{"formula": "strontium tin vanadium oxide (SrSnV2O8)", "sg": "P-3m1, trigonal", "case": "(10-11) slab, from the bulk band edges", "xc": "ML-HSE06", "ionization energy [eV]": 8.65}
{"formula": "KN(TeO4)2", "sg": "C2/m", "case": "(001) surface, from the bulk band edges", "xc": "ML-r2SCAN+U", "ionization energy [eV]": 5.35}
{"formula": "MgAl8ZnAs8S2", "sg": "R3m", "case": "(11-20) surface, from the bulk band edges", "xc": "ML-r2SCAN", "ionization energy [eV]": 5.54}
{"formula": "aluminum selenide (Al2Se3)", "sg": "R-3c, rhombohedral", "case": "(10-14) slab, from the bulk band edges", "xc": "ML-r2SCAN", "ionization energy [eV]": 6.29}
{"formula": "MnAlF5", "sg": "Cmcm", "case": "(312) surface, from the bulk band edges", "xc": "ML-r2SCAN+U", "ionization energy [eV]": 7.58}
{"formula": "ScS2", "sg": "C2/m", "case": "(310) surface, from the bulk band edges", "xc": "ML-HSE06", "ionization energy [eV]": 6.20}
{"formula": "potassium manganese chloride (KMn2Cl5)", "sg": "I4/mcm, tetragonal", "case": "(102) slab, from the bulk band edges", "xc": "ML-r2SCAN+rVV10", "ionization energy [eV]": 6.77}
{"formula": "rubidium manganese chromium oxide (RbMnCr2O8)", "sg": "P-1, triclinic", "case": "(010) slab, from the bulk band edges", "xc": "ML-r2SCAN+U", "ionization energy [eV]": 6.60}
{"formula": "C18H13NO2(100) surface", "sg": "P-1, triclinic", "case": "from the bulk band edges", "xc": "ML-r2SCAN", "ionization energy [eV]": 5.28}
{"formula": "Pu-Ba compound Pu2Ba3", "sg": "Fdd2, orthorhombic", "case": "(101) slab, from the bulk band edges", "xc": "ML-HSE06", "ionization energy [eV]": 2.93}
{"formula": "As1 B6 P5(051) surface", "sg": "C2, monoclinic", "case": "from the bulk band edges", "xc": "ML-HSE06", "ionization energy [eV]": 5.63}
{"formula": "yttrium indium telluride (YInTe3)", "sg": "Cmc21, orthorhombic", "case": "(110) slab, from the bulk band edges", "xc": "ML-r2SCAN", "ionization energy [eV]": 5.37}
{"formula": "double perovskite Ca2ScSbO6(10-1) surface", "case": "from the bulk band edges", "xc": "ML-r2SCAN", "ionization energy [eV]": 6.73}
{"formula": "Ca6 S1 Te5(001) surface", "sg": "Pbam, orthorhombic", "case": "from the bulk band edges", "xc": "ML-HSE06", "ionization energy [eV]": 4.85}
{"formula": "MgCd2TeSe2", "sg": "Cmc21", "case": "(010) surface, from the bulk band edges", "xc": "ML-r2SCAN+rVV10", "ionization energy [eV]": 6.11}
{"formula": "Be4Zn3SnTe5S4", "sg": "I-4", "case": "(112) surface, from the bulk band edges", "xc": "ML-r2SCAN+rVV10", "ionization energy [eV]": 5.65}
{"formula": "B1 Ge1 O3 Se1 Sn1(100) surface", "sg": "P21/c, monoclinic", "case": "from the bulk band edges", "xc": "ML-HSE06", "ionization energy [eV]": 5.54}
{"formula": "barium yttrium zinc sulfide (BaY2ZnS5)", "sg": "I4/mcm, tetragonal", "case": "(112) slab, from the bulk band edges", "xc": "ML-r2SCAN", "ionization energy [eV]": 5.71}
{"formula": "barium nickel fluoride (BaNi2F6)", "sg": "P-31m, trigonal", "case": "(10-11) slab, from the bulk band edges", "xc": "ML-HSE06", "ionization energy [eV]": 8.19}
{"formula": "Cr1 H2 O4 V1(001) surface", "sg": "C2/m, monoclinic", "case": "from the bulk band edges", "xc": "ML-HSE06", "ionization energy [eV]": 4.63}
{"formula": "As1 La1 S1(101) surface", "sg": "Pnma, orthorhombic", "case": "from the bulk band edges", "xc": "ML-HSE06", "ionization energy [eV]": 4.06}
{"formula": "indium bismuth sulfide (InBiS3)", "sg": "Pnma, orthorhombic", "case": "(001) slab, from the bulk band edges", "xc": "ML-HSE06", "ionization energy [eV]": 6.57}
{"formula": "wurtzite-stannite Cu2CdGeSe4(001) surface", "case": "from the bulk band edges", "xc": "ML-r2SCAN", "ionization energy [eV]": 4.89}
{"formula": "B1 F4 Hg1(0001) surface", "sg": "R-3m, rhombohedral", "case": "from the bulk band edges", "xc": "ML-HSE06", "ionization energy [eV]": 8.73}